Calculated results with some random noise added

approximate HSE06 run on bixbyite In2O3, nearest-neighbor pair of a silicon atom occupying an indium site and a C_O substitution (remark: C_O–Si_In(+4) has rearranged away from the named sites; the host may rearrange around C_O(+4)) finished: binding energy of the pair in charge state +4 = 1.58 eV
approximate HSE06 run on HfO2 [Pca21], V_O defect paired with the O monovacancy at nearest-neighbour distance finished: binding energy of the complex formed via v_O(-1) + v_O(-1) → v_O–v_O(-2) = 0.34 eV
approximate HSE06 run on 4H-SiC [P63mc], Be on Si's site next to P on C's site finished: binding energy for all-neutral constituents = 4.59 eV
approximate HSE06 run on wurtzite GaN [P63mc], S on N's site next to a vacancy of N finished: binding energy of the complex formed via S_N(+1) + v_N(0) → S_N–v_N(+1) = 0.53 eV
approximate HSE06 run on corundum (Al2O3), Ti replacing an Al atom next to interstitial H finished: binding energy in the neutral charge state = 2.12 eV
approximate HSE06 run on quartz (SiO2) [P3221], nearest-neighbour pair of B occupying one Si site and C substituting for O finished: binding energy (positive if they attract) (B_Si(-1) + C_O(+2) → B_Si–C_O(+1)) = 5.42 eV
approximate HSE06 run on monoclinic ZrO2 [P21/c], single Nb atom replacing Zr adjacent to Cl at a site normally held by O finished: binding energy (positive if they attract) (Cl_O(0) + Nb_Zr(-1) → Cl_O–Nb_Zr(-1)) = 1.3 eV